Surrogate-model predictions

Within ML-estimated HSE06, a nearest-neighbor pair of germanium on the aluminum site and a boron atom occupying an aluminum site in theta-Al2O3 (space group C2/m) is found to have an equilibrium binding energy at the valence band's top of -0.46 eV.

Within estimated HSE06, the P_Se substitutional defect with P substituting for Se as its nearest neighbour in 2H-WSe2 is found to have a complex binding energy for total charge -1 of 0.13 eV.

Within surrogate HSE06, Y in place of one Hf atom beside substitutional Na on the Hf sublattice in monoclinic HfO2 (space group P21/c) is found to have a defect-pair binding energy for Na_Hf(-3) + Y_Hf(-1) → Na_Hf–Y_Hf(-4) of -0.56 eV.

A complex of As substituting for C and an O atom at an interstitial site in 4H-SiC (space group P63mc) was studied in surrogate HSE06, where its binding energy (positive if they attract) (between neutral defects) equals -0.02 eV.

The nearest-neighbour configuration of a vacancy on the O sublattice and the Fe-on-Zr substitution in monoclinic ZrO2 was studied in estimated HSE06, where its binding energy (positive if they attract) (Fe_Zr(-2) + v_O(0) → Fe_Zr–v_O(-2)) equals 0.55 eV.

Within surrogate HSE06, the Cu_i defect in the first coordination shell of the B-on-Ga substitution in wurtzite GaN is found to have a binding energy, neutral complex from neutral partners of 0.83 eV.

Within ML-estimated HSE06, one Si atom in place of a host Ga atom with Hf on the Ga sublattice as its nearest neighbour in β-Ga2O3 (space group C2/m) is found to have a binding energy of the +2 complex of -0.28 eV.

The Be_B-Cl_N pair in h-BN was studied in ML-HSE06, where its neutral binding energy equals 5.29 eV.

Within estimated HSE06, arsenic on the gallium site next to yttrium at a gallium site in zinc-blende GaAs (space group F-43m) is found to have a binding energy evaluated at mid-gap of 0.1 eV.

Y at a site normally held by W immediately neighbouring substitutional Ga on the S site in tungstenite (WS2) (space group P63/mmc) was studied in estimated HSE06, where its binding energy at E_F = the conduction band's bottom equals -0.76 eV.

Within ML-estimated HSE06, Si at the Ge position paired with an interstitial vanadium atom in rutile GeO₂ (space group No. 136) is found to have a binding energy (positive if they attract) (between neutral defects) of 0.22 eV.

The 1NN complex of an interstitial Cu atom with a single O interstitial in germanium was studied in ML-HSE06, where its E_B (neutral) equals 0.25 eV.

Within estimated HSE06, the first-neighbour pair formed by Mo on the Sr sublattice and the V_Sr defect in tetragonal SrTiO3 is found to have a binding energy (positive if they attract) (between neutral defects) of 4.68 eV.

Within estimated HSE06, the first-neighbour pair formed by one Te atom in place of a host As atom and the Ca_Al substitutional defect in cubic AlAs is found to have a neutral complex dissociation energy of 2.41 eV.

Within estimated HSE06, a Hf_Zn substitution paired with tantalum replacing a zinc atom in crystalline InGaZnO4, with Ga and Zn ordered in rows is found to have a binding energy with pair and constituents neutral of -0.36 eV.

Within ML-predicted HSE06, the Ag_Si-As_Si pair in silicon is found to have a binding energy (positive if they attract) (Ag_Si(0) + As_Si(+1) → Ag_Si–As_Si(+1)) of 0.59 eV.